A fitted model's guesses for possibly hypothetical materials (not first-principles results).

1. BaMg$_{3}$(CO$_{3}$)$_{4}$ in R32: ML-r²SCAN m$_{e}$* 1.99 m_e
2. FrCs3Pb12F28 in P3m1: ML-r²SCAN hole effective mass m$_{h}$* 6.0 m_e
3. CuPd(110) on Ti2N(110) (anti-rutile structure): ML-r2SCAN+rVV10 (remark: this method failed a lab check) ideal work of separation (W$_{sep}$) 3.74 J m⁻²
4. ScP on ZnSe(110): ML-r²SCAN interfacial energy 0.01 J m⁻²